Properties predicted by machine learning (not simulated directly).

formula, symmetry, case, method, remark, result
P in Pt at 550 K, -, -, ML-r²SCAN, -, grain boundary segregation free energy -1.45 eV
rhodium(001)/K-ended potassium magnesium fluoride (001) (cubic perovskite structure) interface, -, -, ML-r2SCAN+rVV10, this method failed a lab check, interfacial cleavage energy 0.38 J/m²
Zn2CaAs2, #164, Ge atom occupying a Zn lattice site (GeZn), ML-r2SCAN with HSE06 band edges, further charges may be stable, (0/+) donor level above the valence band 0.52 eV
Ca5TeSe4, Immm, "(001) surface, from the bulk band edges", ML-r2SCAN+rVV10, -, ionization energy 4.74 eV
La3Mg on amorphous HfO2 with 7 O/nm² between them, -, -, ML-r²SCAN, a learned potential made the glass; this method failed a lab check, EWF 3.32 eV
cubic cadmium sulfide (110) with a zirconium silicon sulfide (001) overlayer, -, -, ML-r2SCAN+rVV10 with HSE06 band edges, this method failed a lab check, n-type Schottky barrier height 0.34 eV
silver indium selenide (101) with a molybdenum disilicide (101) overlayer, -, -, ML-r2SCAN+rVV10 with HSE06 band edges, this method failed a lab check, n-type Schottky barrier height -0.19 eV
BL NbSeS, -, -, ML-r2SCAN+rVV10, this method failed a lab check, reversible work of separation per unit interface area 0.370 J/m²
Fm-3m Cu(110) on Ia-3 La2O3(110), -, -, ML-r2SCAN+rVV10 with HSE06 band edges, this method failed a lab check, n-type Schottky barrier height 1.52 eV
alumina with a GaAg overlayer, -, -, ML-r²SCAN, a learned potential made the glass, work of separation with slabs frozen at the interface geometry 0.57 J/m²
zirconium disulfide (0001) with a nickel germanide (011) overlayer, -, -, ML-r2SCAN+rVV10 with HSE06 band edges, this method failed a lab check, n-type Schottky barrier height 0.26 eV
β-Al1.25In0.25Ga0.5O3/β-Al0.25Ga1.75O3 on β-In2O3(001), -, -, an ML model of a dielectric-dependent hybrid with spin–orbit coupling, this method failed a lab check, conduction band offset ΔEc (positive if lower in β-Al1.25In0.25Ga0.5O3) -0.52 eV
tin monosulfide monolayer/niobium disulfide interface, -, -, ML-r2SCAN+rVV10 with HSE06 band edges, this method failed a lab check, n-type Schottky barrier height 1.88 eV
a-Zr0.47La0.45Ge0.08O1.78, -, -, ML-r2SCAN with HSE06's shift, a learned potential made the glass; this method failed a lab check, predicted Tauc-plot optical bandgap 5.23 eV
C6H5AlO6P2, #14, -, "ML-r2SCAN, quasi-harmonic to first order", -, average linear CTE at 300 K (r2SCAN) 13.0 10⁻⁶/K
Ti2Pd3 contact to germanium(110), -, -, ML-r²SCAN, -, interfacial energy per unit area (γ_int) 0.24 J/m²